Rough figures, taken from calculations and perturbed at random.

For the metastable (-2/-3) triple acceptor level below the conduction band of a tin vacancy in cassiterite (tin dioxide) (remark: v_Sn can rearrange into a lower defect), approximate hybrid DFT (HSE06) yields about 0.79 eV.
In approximate hybrid DFT (HSE06), the metastable (+2/+1) double donor level below the conduction band associated with a defect pair of boron on the silicon site and fluorine on the carbon site in 4H-silicon carbide is about 1.6 eV.
The metastable (-2/-3) triple acceptor level below the conduction band for a defect pair of lithium on the beryllium site and an oxygen vacancy in bromellite (beryllium oxide) (remark: Li_Be–v_O(-3) is lower with its parts further apart), according to approximate hybrid DFT (HSE06), is about 0.76 eV.
Estimated metastable (-1/-2) double acceptor level below the conduction band for F on O's site next to a vacancy of Hf in monoclinic HfO2 (P21/c) (remark: the host may rearrange around F_O–v_Hf(-1)) (approximate hybrid DFT (HSE06)): about 4.02 eV.
For the metastable (-2/-3) triple acceptor level below the conduction band for a defect pair of magnesium on the zinc site and a gallium vacancy in IGZO (P2/m, No. 10, modeled as an ordered alloy), the approximate hybrid DFT (HSE06) value is about 1.2 eV.
Approximate hybrid DFT (HSE06) puts the metastable (+1/0) donor level below the conduction band for a defect pair of silicon on the gallium site and a hydrogen interstitial defect in gallium nitride at about 2.3 eV.
We report the approximate hybrid DFT (HSE06) metastable (+1/0) donor level below the conduction band for P on C's site next to P on Si's site in 4H-SiC (P63mc) as about 0.4 eV.
The approximate hybrid DFT (HSE06) value of the metastable (+2/+1) double donor level below the conduction band for a defect pair of carbon on the arsenic site and an arsenic vacancy in aluminum arsenide is 1.2 eV.
We report the approximate hybrid DFT (HSE06) metastable (+2/+1) double donor level below the conduction band for a defect pair of carbon on the oxygen site and titanium on the hafnium site in baddeleyite-type hafnium oxide as about 2.4 eV.
The short answer is that the approximate hybrid DFT (HSE06) metastable (+1/0) donor level below the conduction band for a defect pair of nitrogen on the oxygen site and a zinc vacancy in zinc oxide (remark: N_O–v_Zn can rearrange into a lower defect) is about 0.3 eV.
In the approximate hybrid DFT (HSE06) description of a defect pair of hafnium on the aluminum site and nitrogen on the oxygen site in rhombohedral perovskite lanthanum aluminate, the metastable (+3/+2) triple donor level below the conduction band is about 4.30 eV.
Q: What is the approximate hybrid DFT (HSE06) metastable (+3/+2) triple donor level below the conduction band for a defect pair of an oxygen vacancy and a hydrogen interstitial defect in HZO (Pc, No. 7, modeled as an ordered alloy)? A: about 2.07 eV.
The metastable (+4/+3) transition level below the conduction band obtained with approximate hybrid DFT (HSE06) for a defect pair of carbon on the oxygen site and a hydrogen interstitial defect in cubic indium oxide (remark: the host may rearrange around C_O–H_i(+3)) is 1.14 eV.
